Machine-learning estimates, not calculations

compound; functional; remark; result
Zn(0001)/PbF2(111) interface; surrogate r2SCAN+rVV10; this method failed a lab check: a work of adhesion's change between two substrates; interfacial cleavage energy 0.42 J m⁻²
Er(0001) deposited on YSe(100); surrogate r2SCAN+rVV10; -; work of separation (WoS) 1.54 J m⁻²
CuAu(001) deposited on Ge2Sb2Te5(0001); surrogate r2SCAN+rVV10; this method failed a lab check: work of separation; work of separation (WoS) 1.39 J m⁻²
Au(100) deposited on PtIn2(111); surrogate r2SCAN+rVV10; -; work of separation (WoS) 1.97 J m⁻²
P63/mmc Hf2S(10-12) on Fm-3m NiSi2(111); surrogate r2SCAN+rVV10; -; work of separation (WoS) 3.29 J m⁻²
P4/nmm ZrSiSe(001) on Cmcm MgTi2O5(110); surrogate r2SCAN+rVV10; this method failed a lab check: work of separation; work of separation (WoS) 0.39 J m⁻²
LaRh(001) deposited on Si(100); surrogate r2SCAN+rVV10; this method failed a lab check: work of separation; work of separation (WoS) 3.06 J m⁻²
Ba2BiSbO6(10-14) deposited on KI(110); surrogate r2SCAN+rVV10; -; work of separation (WoS) 0.36 J m⁻²
P4/mmm MnIr(101) on Pmmn Cu3Sn(100); surrogate r2SCAN+rVV10; -; work of separation (WoS) 3.43 J m⁻²
P63/mmc Co(10-10) on P6/mmm ThNi2(0001); surrogate r2SCAN+rVV10; -; work of separation (WoS) 3.97 J m⁻²
Pt2Te3(0001) deposited on CuAl2(101); surrogate r2SCAN+rVV10; -; work of separation (WoS) 0.78 J m⁻²
I4/mcm Ta2B(001) on I-43d Y2C3(100); surrogate r2SCAN+rVV10; -; work of separation (WoS) 3.36 J m⁻²
Ta2C(0001) deposited on Cu3VSe4(110); surrogate r2SCAN+rVV10; this method failed a lab check: work of separation; work of separation (WoS) 2.02 J m⁻²
FeAl3Si2(110) deposited on ScB2(10-11); surrogate r2SCAN+rVV10; -; work of separation (WoS) 3.07 J m⁻²
RuP2(001) deposited on Ag2SO4(001); surrogate r2SCAN+rVV10; -; work of separation (WoS) 1.45 J m⁻²
TiSi2(021) (Cmcm) deposited on NaMgF3(001); surrogate r2SCAN+rVV10; this method failed a lab check: work of separation; work of separation (WoS) 0.39 J m⁻²
Ni2In3(0001) deposited on Si(111); surrogate r2SCAN+rVV10; this method failed a lab check: work of separation; work of separation (WoS) 2.32 J m⁻²
P4/mmm CoPt(101) on Pm-3m TiRu(100); surrogate r2SCAN+rVV10; -; work of separation (WoS) 4.85 J m⁻²
SrPd2(110) deposited on Cu2WS4(001); surrogate r2SCAN+rVV10; this method failed a lab check: work of separation; work of separation (WoS) 1.31 J m⁻²
Ir(110) deposited on Ta2C(10-10); surrogate r2SCAN+rVV10; -; work of separation (WoS) 7.05 J m⁻²
Cd(10-11) deposited on CuGaO2(01-12); surrogate r2SCAN+rVV10; this method failed a lab check: work of separation; work of separation (WoS) 0.82 J m⁻²
RbAu(110) deposited on ZnSe(100); surrogate r2SCAN+rVV10; -; work of separation (WoS) 0.69 J m⁻²
P63/mmc NiSb(10-11) on Fm-3m Co2FeSi(111); surrogate r2SCAN+rVV10; -; work of separation (WoS) 3.32 J m⁻²
P63/mmc InSe(0001) on P42/mmc PtS(101); surrogate r2SCAN+rVV10; -; work of separation (WoS) 0.27 J m⁻²
Cr5B3(001) deposited on SrMoO4(001); surrogate r2SCAN+rVV10; this method failed a lab check: work of separation; work of separation (WoS) 2.33 J m⁻²
TaAs(103) deposited on FePt(001); surrogate r2SCAN+rVV10; -; work of separation (WoS) 3.65 J m⁻²
Ba2NF(01-12) deposited on SrGa2Te4(010); surrogate r2SCAN+rVV10; -; work of separation (WoS) 1.02 J m⁻²
Li(100) deposited on SiO2(001) (I-42d); surrogate r2SCAN+rVV10; this method failed a lab check: work of separation; work of separation (WoS) 3.18 J m⁻²
C2/m CuAl(10-1) on P4/nmm PbClF(001); surrogate r2SCAN+rVV10; this method failed a lab check: work of separation; work of separation (WoS) 0.46 J m⁻²
TiN(100) deposited on Li(110); surrogate r2SCAN+rVV10; -; work of separation (WoS) 1.48 J m⁻²
P63/mmc Ru(10-11) on C2/m In2Ge2O7(110); surrogate r2SCAN+rVV10; this method failed a lab check: work of separation; work of separation (WoS) 2.02 J m⁻²
P4132 Mo3Al2C(100) on Im-3m Cr(100); surrogate r2SCAN+rVV10; -; work of separation (WoS) 4.93 J m⁻²